Calculated results with some random noise added

alpha-quartz SiO2, Al_Si-As_Si pair; approximate HSE06; transition level for +1/0 relative to the VBM: 0.33 eV
monoclinic HfO2 (P21/c), complex of one F atom in place of a host O atom and a single N interstitial at nearest-neighbour separation; approximate HSE06 (remark: F_O–N_i can rearrange into a lower defect); +3/+2 level relative to the VBM: 1.9 eV
rutile TiO2, nearest-neighbour configuration of the H interstitial and the Nb-on-Ti substitution; approximate HSE06 (remark: sensitive to the host's soft mode); +2/0 charge-state transition energy above the VBM: 2.98 eV